Surrogate-model predictions (not calculations):

| compound | theory | electron barrier [eV] |
|---|---|---|
| Ag (111)/SrF2 (111) interface | ML-r2SCAN+rVV10 with HSE06 band edges | 3.66 |
| Mo (110)/Bi2O3 (010) interface | ML-r2SCAN+rVV10 with HSE06 band edges | 0.97 |
| In (101)/corundum-type Al2O3 (01−12) interface | ML-r2SCAN+rVV10 with HSE06 band edges | 3.66 |
| Na (110)/ZrSiO4 (101) interface | ML-r2SCAN+rVV10 with HSE06 band edges | 1.65 |
| Cr (110)/HfSiO4 (101) interface | ML-r2SCAN+rVV10 with HSE06 band edges | 2.99 |
| Zn(0001) on SrF2(111) (fluorite structure) | ML-r2SCAN+rVV10 with HSE06 band edges | 3.39 |
| V(110) on C(111) (diamond structure) | ML-r2SCAN+rVV10 with HSE06 band edges | 3.98 |
| Co(0001) on KTaO3(110) (cubic perovskite structure) | ML-r2SCAN+rVV10 with HSE06 band edges | -0.26 |
| Bi (0001)/ZnAl2O4 (001) interface | ML-r2SCAN+rVV10 with HSE06 band edges | 2.68 |
| Rh (001)/LiYF4 (112) interface | ML-r2SCAN+rVV10 with HSE06 band edges | 4.52 |
| Rh(001) on AlN(11−20) (wurtzite structure) | ML-r2SCAN+rVV10 with HSE06 band edges | 3.32 |
| RuAl (110)/CaO (110) interface | ML-r2SCAN+rVV10 with HSE06 band edges | 1.98 |
| CoAl (110)/WO3 (001) interface | ML-r2SCAN+rVV10 with HSE06 band edges | 0.10 |
| Cu3Au (111)/CaTiO3 (100) interface | ML-r2SCAN+rVV10 with HSE06 band edges | 0.28 |
| Pb(001) on PbWO4(001) (scheelite structure) | ML-r2SCAN+rVV10 with HSE06 band edges | 0.99 |
| Al (111)/α-cristobalite-type SiO2 (001) interface | ML-r2SCAN+rVV10 with HSE06 band edges | 2.81 |
| Os (0001)/LaInO3 (001) interface | ML-r2SCAN+rVV10 with HSE06 band edges | 1.58 |
| Ta(110) on AlPO4(10−12) (berlinite structure) | ML-r2SCAN+rVV10 with HSE06 band edges | 2.82 |
| Zn (0001)/MgGa2O4 (001) interface | ML-r2SCAN+rVV10 with HSE06 band edges | 1.36 |
| Os(0001) on CaTiO3(001) (orthorhombic perovskite structure) | ML-r2SCAN+rVV10 with HSE06 band edges | 0.34 |
| Re(0001) on HfO2(001) (tetragonal zirconia structure) | ML-r2SCAN+rVV10 with HSE06 band edges | 2.01 |
| Os(0001) on InTaO4(−111) (wolframite structure) | ML-r2SCAN+rVV10 with HSE06 band edges | 2.20 |
| Tl (0001)/Y2O3 (110) interface | ML-r2SCAN+rVV10 with HSE06 band edges | 2.30 |
| Co (0001)/NaTaO3 (010) interface | ML-r2SCAN+rVV10 with HSE06 band edges | 0.40 |